ML-r2SCAN+rVV10 predicts that La₂AlRu (I4, No. 79) has a lowest plasma frequency of 2.28 eV.
ML-r²SCAN gives Mg7Ta3CdPd7 (P3m1) a lowest plasma frequency of 2.58 eV.
ML-r²SCAN predicts that LaRhNi₂B (P4/mmm, No. 123) has a lowest plasma frequency of 3.45 eV.
ML-r²SCAN gives La₃Pt₃Al (C2/m, No. 12) a lowest plasma frequency of 2.16 eV.
ML-r²SCAN predicts that AlNi₈ (I4/mmm, No. 139) has a lowest plasma frequency of 5.33 eV.
ML-r²SCAN predicts that Mg₃Cu₄Ga₂ (P3̄m1, No. 164) has a lowest plasma frequency of 6.14 eV.
ML-r²SCAN predicts that MnNi₅ (Amm2, No. 38) has a lowest plasma frequency of 5.01 eV.
ML-r²SCAN predicts that Sc2PdHf8 (P4/mmm) has a lowest plasma frequency of 1.89 eV.
ML-r²SCAN predicts that CoGe (Pnma, No. 62) has a lowest plasma frequency of 1.43 eV.
ML-r²SCAN gives Ni₅Ge₃ (C2/c, No. 15) a lowest plasma frequency of 3.01 eV.
ML-r²SCAN gives ordered Hf₀.₅Zr₀.₅Zn₇NiIr (I4/mmm, No. 139) a lowest plasma frequency of 2.94 eV.
ML-r²SCAN predicts that Ni₈InAl₂ (C2/m, No. 12) has a lowest plasma frequency of 3.98 eV.
ML-r²SCAN gives LaPtGa₂Ge (Imm2, No. 44) a lowest plasma frequency of 3.54 eV.
ML-r²SCAN gives Ti4VCo5 (P4/mmm) a lowest plasma frequency of 3.23 eV.
ML-r²SCAN gives BaZr3Zn2 (C2/m) a lowest plasma frequency of 1.37 eV.
ML-r²SCAN gives Ta₂Pt₉Ga (P4/mmm, No. 123) a lowest plasma frequency of 1.88 eV.
ML-r²SCAN predicts that Sc₁₀Ga₈CuAg (Cmmm, No. 65) has a lowest plasma frequency of 2.57 eV.
ML-r²SCAN gives MgRh2Au (P4/mmm) a lowest plasma frequency of 5.27 eV.
ML-r²SCAN gives ZrTiAuC (Cmcm) a lowest plasma frequency of 2.39 eV.
ML-r²SCAN gives La₂In₃Co₅Si₄W (P4̄m2, No. 115) a lowest plasma frequency of 1.48 eV.
ML-r²SCAN predicts that NbScP₂ (P6₃mc, No. 186) has a lowest plasma frequency of 1.42 eV.
ML-r²SCAN predicts that MgRhIn4 (Pmma) has a lowest plasma frequency of 3.64 eV.
ML-r²SCAN predicts that Ca₅Ti₃Ag₂P₃F₁₀ (P4/nmm, No. 129) has a lowest plasma frequency of 0.04 eV.
ML-r²SCAN gives ThAsS (Immm, No. 71) a lowest plasma frequency of 0.98 eV.
ML-r2SCAN+rVV10 predicts that In₁₅GeBi₄ (P4/mmm, No. 123) has a lowest plasma frequency of 6.33 eV.
ML-r²SCAN gives V₃₆Au₁₂C₂₅ (P31m, No. 157) a lowest plasma frequency of 1.73 eV.
ML-r²SCAN gives Ca8In2Ga (C2/m) a lowest plasma frequency of 1.42 eV.
ML-r²SCAN predicts that Sr16Cu7As25Pd29Pt3 (P-4m2) has a lowest plasma frequency of 1.96 eV.
ML-r²SCAN predicts that Ti5FeCu6 (Immm) has a lowest plasma frequency of 2.37 eV.
ML-r²SCAN predicts that TiPt9Se2 (P4/mmm) has a lowest plasma frequency of 2.12 eV.
ML-r2SCAN+U gives Ba₂ZnCu₃O₆ (P4/mmm, No. 123) a lowest plasma frequency of 0.23 eV.
ML-r²SCAN gives Ca₂Ti₂Nb₈Zn₄NiRh (Pm, No. 6) a lowest plasma frequency of 1.64 eV.